* La2PtGa in P21/m, (001) surface: ML-r2SCAN meta-GGA surface energy 0.78 J/m2
* Sr6IrN in C2/m, No. 12, (001) face: ML-r2SCAN meta-GGA surface energy 0.39 J/m2
* RuMg2Te6 in Pbca, No. 61, (010) face: ML-r2SCAN+rVV10 surface energy 0.51 J/m2
* BaPtIn in P-6m2, No. 187, (0001) face: ML-r2SCAN meta-GGA surface energy 0.66 J/m2
* MgPtAu3 in I4mm, No. 107, (112) face: ML-r2SCAN meta-GGA surface energy 1.09 J/m2
* NaC4P2H4Cl2 in C2/m, (001) surface: ML-r2SCAN+rVV10 surface energy 0.16 J/m2
* Fe3Zn12SnS16 in I-4m2, (001) surface: ML-r2SCAN meta-GGA surface energy 0.58 J/m2
* Ti5Mn7 in P-3m1, No. 164, (0001) face: ML-r2SCAN meta-GGA surface energy 2.11 J/m2